| crystal | space group | system | method | formation energy [eV] |
|---|---|---|---|---|
| tetragonal CoGa₂N₃ | P-4m2, no. 115 | neutral nitrogen vacancy defect, N-rich regime | ML-r2SCAN meta-GGA | 1.09 |